Approximate values: calculated results with some random noise added.

In the approximate DFT-r2SCAN description of a pair made of fluorine incorporated on the oxygen sublattice and an oxygen-site vacancy (FO–VO) in polar orthorhombic hafnium dioxide (Pca2_1), the (2+/1+) level relative to the valence band maximum is about 3.3 eV.
Approximate DFT-r2SCAN predicts the energy change on moving the impurity from the main interface site to a substitutional site in the third atomic layer of Si for gallium occupying Ge or Si lattice sites at the interface of germanium on (001)-oriented silicon (1.69×10¹⁴ atoms/cm²) to be about 0.39 eV.
With exchange and correlation described by approximate DFT-r2SCAN, the lowest total energy found for defects 4.12 Å apart minus that of the nearest pair in the +2 charge state for a pair made of fluorine incorporated on the oxygen sublattice and fluorine incorporated on the oxygen sublattice (FO–FO) in rutile tin(IV) oxide (P4_2/mnm) is about 0.4 eV.
Within the approximate PBE0 approximation, the E_bind for (Nb_{Zr}-O_{i})′ from Nb_{Zr}^• + O_{i}′′ (positive = bound) for Nb on Zr's site next to interstitial O in monoclinic ZrO2 (P21/c) takes the value 0.4 eV.
The short answer is that the approximate r²SCAN+rVV10 work per unit area to rigidly separate the interface for single-layer GaSe/Ru (10-11) is 1.3 J/m2.
As for Zn in place of Al or Ga at the interface of Al0.25Ga0.75As on GaAs(001) (1.56×10¹⁴ per cm²), the E_seg (relative to bulk Al0.25Ga0.75As) with approximate DFT-HSE06 comes out at -0.11 eV.
According to approximate DFT-r2SCAN, the 3D migration energy Em (upper bound) for migration of the aluminum interstitial in 4H-carborundum (q = +3) equals 3.21 eV.
Question: For monolayer InSe on Cr(110) (remark: the sheet didn't stay whole; this method failed a lab check: a barrier's change between two contacts, against spectra), what is the p-type SBH in approximate r²SCAN+rVV10 with HSE06 band edges? Answer: 1.77 eV.
Applied to Ta migration by the interstitial mechanism in HfZrO4 (Pc, ordered ferroelectric, charge +5) (remark: The r2SCAN search in the smaller supercell gave a path whose top lies 0.3 eV above this path's highest saddle in that same cell; r2SCAN's barrier changed by -0.65 eV from the smaller supercell to the larger, so it may not be converged in the cell's size), approximate DFT-r2SCAN gives the 3D migration energy Em (upper bound) as 3.02 eV.
For Se substituting for As or P at the In0.5Al0.5As/InP(001) interface (1.43×10¹⁴ atoms/cm²), the approximate DFT-r2SCAN E_seg (relative to bulk InP) is about 0.01 eV.
Our approximate r²SCAN+rVV10 with HSE06 band edges estimate of the ΔEv (ZrS3 relative to MoTe2) for the 2D heterostructure MoTe2/ZrS3 (remark: this method failed a lab check: barrier for holes) is -1.65 eV.
In the approximate r²SCAN+rVV10 with HSE06 band edges description of WSTe on MoTeS (remark: unreliable, as it has next to no gap; this method failed a lab check: barrier for holes), the ΔEv (MoTeS relative to WSTe) is -1.62 eV.
For the upper-bound migration barrier for 2D percolation within the (0 1 0) plane for migration of the indium interstitial in polar orthorhombic hafnium dioxide (q = +1), the approximate DFT-r2SCAN value is about 0.90 eV.
The approximate DFT-HSE06 data give the E_bind for (B_{Si}-H_{i})′′ from B_{Si}′ + H_{i}′ (positive = bound) for a pair made of boron incorporated on the silicon sublattice and the hydrogen interstitial (B_{Si}–H_{i}) in sinoite (disilicon dinitride oxide) (remark: B_Si–H_i(-2) is lower with its parts further apart) as -0.56 eV.
The ΔEv (Ge relative to Al0.1875Ga0.8125As0.5625P0.4375) that approximate HSE06 + spin-orbit coupling assigns to the Ge/Al0.1875Ga0.8125As0.5625P0.4375 heterojunction (substrate: GaAs(110)) is 1.01 eV.
